crystal & space group & theory & predicted band gap E$_{g}$ [eV] \\
\hline
aluminum silicide (Al$_{4}$Si) & Ccce & ML-r2SCAN & 0.00 \\